Estimates, from a fitted model

# ML-estimated low-frequency dielectric constant; ML-estimated enthalpy of formation [eV atom⁻¹]; ML-estimated melting point [K]
WRhLaO6, 19.7, -2.38, 1833
TiTaDySe6, 35.7, -1.29, 1481
TaO2Cl (tantalum dioxide chloride), 29.8, -2.67, 1490
Al0.7In0.3N, 9.9, -1.14, 2210
K3Ta3Y2O12 (No. 189), 26.9, -3.16, 1957
NaP3SeO11, 6.2, -1.95, 763
RbAlGe2O6·Na2O, 7.2, -2.34, 1362
TcRb2I6, 8.2, -0.90, 841
Gd4Na2Cs2Sb2O13, 14.7, -2.74, 1811
LuK2CsP2O8, 8.9, -2.93, 1567
GaBTe3, 12.4, -0.22, 954
Ga0.94In0.06Sb (No. 216), 16.0, -0.20, 915
Ge2Te3, 19.5, -0.12, 686
Sr5Ga3BrO9 (C2221), 11.2, -2.76, 1873
CuLaB5O10 (No. 14), 7.6, -2.71, 1422
LiGeN, 12.0, -0.41, 1098
MnMgTe2Se, 16.3, -0.75, 1164
Mg3Cd6GeTe9Se, 10.3, -0.62, 1082
Ce2.76La0.24B2Cl3O6 (No. 176), 10.8, -3.24, 1605
Ge3Sc4O12, 11.1, -3.03, 2047
SnTaNdO6 (No. 62), 23.9, -2.97, 2137
TeBr2 (tellurium(II) bromide), 10.4, -0.32, 495
PbSn0.8Ti0.2O3, 131, -1.79, 1383
PdS4Sn2, 16.4, -0.54, 1040
CdLi2O2, 12.9, -1.76, 1478
Pt0.8Y0.2O1.925 (Fm-3m), 12.8, -1.21, 1680
CoTeWO6, 14.3, -1.62, 1157
SrBr2O6, 6.9, -0.82, 776
HfZnLi2O4 (No. 225), 16.5, -2.75, 1808
BaCd2Ge2O7, 10.4, -2.03, 1480
YCNiN3, 11.2, -0.71, 1672
KSmHBr3O10, 8.0, -0.87, 702